Predictions of a model fitted to DFT for possibly hypothetical materials (not simulated directly)

tetragonal F2Sr2Te (I4/mmm), Te-on-F antisite defect by ML-r2SCAN with HSE06 band edges (remark: further charges may be stable) => transition level above valence band (0/-1) 0.81 eV
bilayer WS2 (group 160) by ML-r2SCAN+rVV10 (remark: this method failed a lab check) => work of separation 0.344 J/m²
wurtzite-derived Mg2N3P(100) surface by ML-RPBE => adsorption energy of CH3 by RPBE 1.33 eV
β-BeO2H2(001)/matlockite-type CaHBr(001) interface by ML-r2SCAN+rVV10 (remark: this method failed a lab check) => work of separation 0.25 J/m²
cubic GaAs(110)/t-HfO2(001) heterointerface by ML-r2SCAN+rVV10 with HSE06 band edges => valence offset (film less substrate) 4.07 eV
cubic CaO3Ti (Pm-3m), H interstitial defect by an ML model of the study of a defect (r2SCAN, against HSE06's band edges) (remark: further charges may be stable) => defect's formation energy in mid-gap, under the growth that favours it 0.35 eV
orthorhombic N3ScTa3(001) surface (Cmcm) by ML-PBEsol => surface energy 2.04 J/m²
amorphous (SiO2)0.675(Al2O3)0.305(Lu2O3)0.02 by ML-r2SCAN with HSE06's shift (remark: a learned potential made the glass; this method failed a lab check) => predicted Tauc gap 6.34 eV